Estimates for ideal, clean interfaces

Pm-3m HoRh(110) on Pm-3m Cu3Au(110) by estimated r2SCAN+rVV10 -> work of separation 3.05 J/m²
trigonal Ta2C(0001)/tetragonal WSi2(101) junction by estimated r2SCAN+rVV10 -> work of separation 4.71 J/m²